{"compound": "RhGaSe₃", "space_group": "P2₁/m, monoclinic", "method": "ML-r2SCAN+rVV10", "compression modulus [GPa]": 39.2}